ML-r2SCAN+rVV10 gives PbLa₃N (Pm3̄m) a R at λ = 633 nm of 44.7 %.

ML-r²SCAN predicts that Ba$_3$Hg$_4$Pb$_7$ (C2/m) has a R at λ = 633 nm of 61.5 %.

ML-r²SCAN predicts that Cu$_5$Zn$_2$Al (I4/mmm) has a R at λ = 633 nm of 75.0 %.

ML-r²SCAN gives ScYRhCr (Amm2) a R at λ = 633 nm of 53.5 %.